Calculated results with some random noise added

With approximate HSE06, we obtain for In on Si's site next to interstitial O in diamond cubic Si a binding energy (positive if they attract) (In_Si(-1) + O_i(0) → In_Si–O_i(-1)) of -0.1 eV.

With approximate HSE06, we obtain for a single Al atom replacing Ga immediately neighbouring a vacancy on the N sublattice in wurtzite GaN a binding energy associated with Al_Ga(0) + v_N(+3) → Al_Ga–v_N(+3) of -0.06 eV.

Calculations on Ti on Hf's site next to a vacancy of O in monoclinic HfO2 with approximate HSE06 yield an association energy for Ti_Hf(0) + v_O(+2) → Ti_Hf–v_O(+2) of 0.16 eV.

Calculations on one F atom in place of a host C atom directly beside Ti substituting for Si in 4H-SiC (P63mc) with approximate HSE06 yield a binding energy (positive if they attract) (F_C(+1) + Ti_Si(0) → F_C–Ti_Si(+1)) of 0.87 eV.

With approximate HSE06, we obtain for a nearest-neighbor pair of a nitrogen vacancy and a S_N substitution in wurtzite AlN (P63mc) an energy lowering upon pairing, S_N(0) + v_N(-2) → S_N–v_N(-2) of 2.14 eV.

With approximate HSE06, we obtain for Li occupying one Zn site paired with a single Li atom replacing Zn at nearest-neighbour distance in InGaZnO4 (P2/m) (an ordered alloy) (remark: the host may rearrange around Li_Zn–Li_Zn(0)) an energy lowering upon pairing, Li_Zn(0) + Li_Zn(0) → Li_Zn–Li_Zn(0) of -0.06 eV.

Calculations on sulfur on the oxygen site paired with substitutional zirconium on the silicon sublattice in α-quartz SiO2 with approximate HSE06 (remark: the host may rearrange around S_O–Zr_Si(+2); S_O(+2) may not be converged; the host may rearrange around S_O(+2)) yield a stabilization energy of the pair in S_O(+2) + Zr_Si(0) → S_O–Zr_Si(+2) of 1.99 eV.